Surrogate-model predictions

We ran ML-r²SCAN+rVV10 on trigonal Ta₂C(101̄0) on top of zinc-blende BN(110) (remark: this method failed a lab check: work of separation) and found that its W_sep is 2.5 J m-2.

When R-3m TlErS2(0001) on P-421m BaS3(001) is calculated with ML-r²SCAN+rVV10, the W_sep is 0.2 J m-2.

We ran ML-r²SCAN+rVV10 on Ce(111) on B-ended ReB2(0001) (rhenium diboride structure) (remark: this method has passed no lab check, and failed one on pairs that react) and found that its W_sep is 3.7 J m-2.

We ran ML-r²SCAN+rVV10 on I41/a CaWO4(001) on C2221 BaNb2O6(010) and found that its W_sep is 0.6 J m-2.